Values estimated by a neural network for real and hypothetical materials (not first-principles results).

| formula | symmetry | functional | result |
|---|---|---|---|
| MgSrMnO4 | I4mm | ML-r2SCAN+U and HSE06 | largest thickness coupling k2 1.20 % |
| F7 Ru1 Zn1 | C2/m | ML-DFT (r2SCAN) | distance to the next conduction band of its spin 0.02 eV |
| Cu1 Ga1 Zn2 | P4/mmm | ML-DFT (r2SCAN) | daylight through a 10 nm film 14.4 % |
| Co4 Sc1 Sn6 | I-42m | ML-DFT (r2SCAN) | cohesive energy 3.91 eV/atom |
| Mg2Al3LuS8 | R-3m | ML-hybrid DFT (HSE06) | estimated band gap with spin-orbit coupling 3.11 eV |
| YIn7Ti6O24 | P1 | ML-r2SCAN shifted to the HSE06 gap | birefringence at 589 nm 0.082 |
| Cr4 Cu1 Ga1 Se8 | F-43m | ML-DFT (r2SCAN) | vibrational free energy (100 K) 29.7 meV/atom |
| I1 O9 Pr1 W2 | Pbcm | ML-DFT (r2SCAN) | volume 15.2 Å³ per atom |
| MgSi6Cu | Fm-3m | ML-DFT (r2SCAN) | permittivity at 633 nm (ε2) 10.7 |
| In1 Mo1 N2 Zr4 | P-6m2 | ML-DFT (r2SCAN) | permittivity at 633 nm (ε2) 22.6 |
| YZr3TaBi2Sb2O18 | P1 | ML-hybrid DFT (HSE06) | electronic polarisability 41.5 Å³ per formula unit |
| Y4Ni3Pt | Pm | ML-DFT (r2SCAN) | log moment slope with log volume 3.47 |
| Ge3 Pu1 Zr3 | Pmmn | ML-DFT (r2SCAN) | lead of parallel spins over the best other order -15 meV per magnetic atom |
| Ce2 Np1 O6 | P-3m1 | ML-r2SCAN+U and HSE06 | birefringence 0.056 |
| In2 Ni8 Sb1 | C2/m | ML-DFT (r2SCAN) | colour CIELAB (L*) 78.0 |
| Fe1 In1 Ir1 S5 | P3m1 | ML-r2SCAN+rVV10 | resistivity times mean free path along worst axis 385 ×10⁻¹⁶ Ω m² |
| Fr4K2La2Br3Cl9 | P-1 | ML-r2SCAN+rVV10 | estimated least direct gap 4.96 eV |
| P213 OsSi(100) on P63/mmc Li3P(0001), fit 4 | - | ML-r2SCAN+rVV10 with HSE06 band edges | conduction offset (film less substrate) 0.48 eV |
| K2 Nb1 O15 Si6 | P-3c1 | ML-DFT (r2SCAN) | Young's modulus 91 GPa |
| Au1 K1 Na1 Sb1 | Amm2 | ML-r2SCAN+rVV10 | density 5.38 g/cm³ |
| Ge1 O5 Sr1 Ti1 | P1 | ML-DFT (r2SCAN) | density 4.68 g/cm³ |
| Au4 Fe2 Ni3 | C2/m | ML-DFT (r2SCAN) | interband ε2 (1.5 eV) 25.6 |
| S1 Te2 Ti1 Tl2 | C2/m | ML-r2SCAN+rVV10 | estimated least direct gap with spin-orbit coupling 0.68 eV |
| Ba1 Ni1 Pd1 | Cccm | ML-DFT (r2SCAN) | bulk over shear modulus 2.71 |